Q: What does ML-r²SCAN give for Si(110) with a Co$_{2}$Si overlayer, with Ga segregated at the interface?
A: The interface energy is 0.61 J/m².

Task: estimate the ML-r²SCAN result for WSi2 on diamond(001).
Answer: interface energy 4.58 J/m²

Task: estimate the ML-r²SCAN result for GaN(000$\bar{1}$) with a TiTe overlayer.
Answer: interface energy -0.86 J/m²

Task: estimate the ML-r²SCAN result for Ge(001) with a Be$_{2}$Fe overlayer.
Answer: interface energy 1.96 J/m²

Q: What does ML-r²SCAN give for InAlAs$_{2}$(110) with a TiNi$_{2}$Ga overlayer?
A: The interface energy is 0.75 J/m².

Task: estimate the ML-r²SCAN result for SiGe(110) with a Sm overlayer.
Answer: interface energy -2.27 J/m²

Q: What does ML-r²SCAN give for VP4 on GaN(0001)?
A: The interface energy is 1.65 J/m².

Task: estimate the ML-r²SCAN result for Zr2Ag on β-Ga2O3(-201).
Answer: interface energy -4.41 J/m²

Q: What does ML-r²SCAN give for ZnO(000$\bar{1}$) with a FePt overlayer?
A: The interface energy is 1.83 J/m².

Task: estimate the ML-r²SCAN result for c-BN(110) with a Hf$_{5}$Si$_{3}$ overlayer.
Answer: interface energy 3.16 J/m²

Task: estimate the ML-r²SCAN result for CuS on O-terminated diamond(111).
Answer: interface energy -1.89 J/m²

Task: estimate the ML-r²SCAN result for GaP(001) with a TaB$_{2}$ overlayer.
Answer: interface energy 1.09 J/m²

Q: What does ML-r²SCAN give for diamond(001) with a La$_{2}$Ni$_{3}$ overlayer?
A: The interface energy is 3.03 J/m².

Q: What does ML-r²SCAN give for Si(110) with a FeB$_{4}$ overlayer, with Ti segregated at the interface?
A: The interface energy is 0.58 J/m².

Task: estimate the ML-r²SCAN result for BeTe(001) with a ZrRu$_{2}$ overlayer.
Answer: interface energy 0.63 J/m²

Q: What does ML-r²SCAN give for SiGe(001) with a LaPt$_{5}$ overlayer?
A: The interface energy is -0.59 J/m².